Q: What does ML-r2SCAN give for Ca3Nb4 in R-3?
A: The stiffness matrix element C44 is 19.7 GPa.

Q: What does ML-r2SCAN give for Y12Ni6In in Im-3?
A: The stiffness matrix element C44 is 28.3 GPa.

Task: estimate the ML-r²SCAN+rVV10 result for SbNF6 in P21.
Answer: stiffness matrix element C44 7.4 GPa

Q: What does ML-r2SCAN give for ordered CoSe0.375S1.625 in I4/mmm?
A: The stiffness matrix element C44 is 53.2 GPa.

Q: What does ML-r2SCAN give for Nd5Fe2Ni2S8 in C2/m?
A: The stiffness matrix element C44 is 43.4 GPa.

Task: estimate the ML-r2SCAN result for Zr2W3Ni2 in P2_1.
Answer: stiffness matrix element C44 71.9 GPa

Q: What does ML-r2SCAN give for MgAg6Pd in P4/mmm?
A: The stiffness matrix element C44 is 51.1 GPa.

Q: What does ML-r2SCAN give for NbRh8 in I4/mmm?
A: The stiffness matrix element C44 is 181.7 GPa.

Task: estimate the ML-r2SCAN result for Ca2RhZn3 in P6_3/mmc.
Answer: stiffness matrix element C44 33.2 GPa

Task: estimate the ML-r2SCAN result for Y3Mg2Pd3 in Cmcm.
Answer: stiffness matrix element C44 22.3 GPa

Q: What does ML-r2SCAN give for Ti4Mn4NbGe6W in R3?
A: The stiffness matrix element C44 is 76.9 GPa.

Q: What does ML-r2SCAN give for La3Nb2Si2O3 in I4/mmm?
A: The stiffness matrix element C44 is 49.2 GPa.

Task: estimate the ML-r2SCAN result for Co2CuGa4 in P6_3/mmc.
Answer: stiffness matrix element C44 56.1 GPa

Task: estimate the ML-r2SCAN result for Ti5TaC4 in C2/m.
Answer: stiffness matrix element C44 80.1 GPa

Q: What does ML-r²SCAN+rVV10 give for MnSnS4 in P2/m?
A: The stiffness matrix element C44 is 8.7 GPa.

Q: What does ML-r2SCAN give for Hf3GaCo8Mo20 in I4/mmm?
A: The stiffness matrix element C44 is 89.8 GPa.